Substitutional magnesium on the gallium site in tetragonal AgAsGa2Se2 (No. 119) was studied in ML-DFT-HSE06 (remark: further charges may be stable), where its ε(-/0) − E_v equals 0.06 eV. An indium monovacancy in monoclinic AgInSTe (No. 9) was studied in ML-r²SCAN+rVV10 with HSE06 band edges (remark: further charges may be stable), where its ε(-/0) − E_v equals 0.41 eV. Substitutional nitrogen on the oxygen site in tetragonal CaO2Sr (No. 141) was studied in ML-DFT-HSE06 (remark: further charges may be stable), where its ε(-/0) − E_v equals 2.55 eV. Substitutional magnesium on the yttrium site in orthorhombic AgBaSe3Y (No. 63) was studied in ML-r²SCAN+rVV10 with HSE06 band edges (remark: further charges may be stable), where its ε(-/0) − E_v equals 0.08 eV. Substitutional nitrogen on the oxygen site in monoclinic Mo2O9SbY (No. 15) was studied in ML-DFT-HSE06 (remark: further charges may be stable), where its ε(-/0) − E_v equals 1.47 eV. Within ML-r²SCAN with HSE06 band edges, substitutional gadolinium on the hydrogen site in monoclinic H26C19N4O8 (No. 4) (remark: further charges may be stable; 4f levels left out) is found to have an ε(-/0) − E_v of 3.48 eV. Within ML-DFT-HSE06, substitutional lithium on the zinc site in rhombohedral ZnS (zinc sulphide) (No. 160) (remark: further charges may be stable) is found to have an ε(-/0) − E_v of 0.23 eV. Substitutional carbon on the oxygen site in rhombohedral ErKO2 (No. 166) was studied in ML-DFT-HSE06 (remark: further charges may be stable; 4f levels left out), where its ε(-/0) − E_v equals 3.58 eV. Substitutional nitrogen on the sulfur site in tetragonal AgCdCuS4Si (No. 82) was studied in ML-r²SCAN with HSE06 band edges (remark: further charges may be stable), where its ε(-/0) − E_v equals 0.81 eV. Substitutional nickel on the titanium site in tetragonal O7Sr3Ti2 (No. 139) was studied in ML-DFT-HSE06 (remark: further charges may be stable), where its ε(-/0) − E_v equals 1.03 eV. Within ML-DFT-HSE06, Sn on Zn's site in ZnGa2SiAs4 (I-42m) (remark: further charges may be stable) is found to have an ε(-/0) − E_v of 1.88 eV. Within ML-DD-RSH-CAM, substitutional boron on the silicon site in monoclinic MgPt2SiTi2 (No. 6) (remark: further charges may be stable) is found to have an ε(-/0) − E_v of 0.09 eV. Within ML-DFT-HSE06, a sulfur-on-tin antisite in triclinic BaCr2S5Sn (No. 2) (remark: further charges may be stable) is found to have an ε(-/0) − E_v of 0.80 eV. Within ML-DFT-HSE06, substitutional platinum on the gallium site in monoclinic Ga2O3 (gallium(III) oxide) (No. 12) (remark: further charges may be stable) is found to have an ε(-/0) − E_v of 3.88 eV. An yttrium-on-copper antisite in monoclinic CuS4Y2 (No. 14) was studied in ML-r²SCAN+rVV10 with HSE06 band edges (remark: further charges may be stable), where its ε(-/0) − E_v equals 2.45 eV. Within ML-DD-RSH-CAM, H on O's site in KNaLaNbO5 (P4/nmm) (remark: further charges may be stable) is found to have an ε(-/0) − E_v of 5.97 eV. Within ML-DFT-HSE06, substitutional magnesium on the indium site in cubic As4Ga3In (No. 215) (remark: further charges may be stable) is found to have an ε(-/0) − E_v of 0.03 eV. Within ML-DFT-HSE06, substitutional aluminum on the titanium site in trigonal CaO6TeTi (No. 149) (remark: further charges may be stable) is found to have an ε(-/0) − E_v of 1.00 eV. Within ML-r²SCAN+rVV10 with HSE06 band edges, substitutional magnesium on the indium site in tetragonal AlIn3Sb4 (No. 121) (remark: further charges may be stable) is found to have an ε(-/0) − E_v of 0.02 eV. Within ML-r²SCAN with HSE06 band edges, a nitrogen-on-gallium antisite in triclinic Ga27NP26 (No. 1) (remark: further charges may be stable) is found to have an ε(-/0) − E_v of 1.31 eV. Substitutional chlorine on the selenium site in hexagonal GaSe (gallium selenide) (No. 194) was studied in ML-DFT-HSE06 (remark: further charges may be stable), where its ε(-/0) − E_v equals 1.28 eV. A germanium-on-tin antisite in rhombohedral GeNa4P4Sn3 (No. 160) was studied in ML-r²SCAN+rVV10 with HSE06 band edges (remark: further charges may be stable), where its ε(-/0) − E_v equals 1.12 eV. Within ML-DFT-HSE06, substitutional calcium on the yttrium site in orthorhombic Y2Se3 (yttrium(III) selenide) (No. 70) (remark: further charges may be stable) is found to have an ε(-/0) − E_v of 0.07 eV. Within ML-DFT-HSE06, substitutional iridium on the cerium site in monoclinic CeO2 (cerium dioxide) (No. 14) (remark: further charges may be stable) is found to have an ε(-/0) − E_v of 1.99 eV.